Ti2Ni3Sn2 (space group R3m), neutral tin vacancy defect, Sn-rich by ML-r2SCAN → defect formation enthalpy ΔHf 3.15 eV
VRh6Ir2 (space group C2/m), neutral vanadium vacancy defect, V-rich by ML-r2SCAN → defect formation enthalpy ΔHf 3.48 eV
CaLa5Mg6 (space group Cmmm), neutral lanthanum vacancy defect, La-rich by ML-r2SCAN → defect formation enthalpy ΔHf 1.74 eV
C2Ru3In2 (space group R3m), neutral indium vacancy defect, In-rich by ML-r2SCAN → defect formation enthalpy ΔHf 1.32 eV